Machine-learning estimates, not calculations

Compound  Functional  Remark  Work of separation W_sep [J/m2]
Im-3m V(100) on top of R-3m KTbS2(10-14)  ML-predicted r2SCAN+rVV10  this method failed a lab check: work of separation  1.93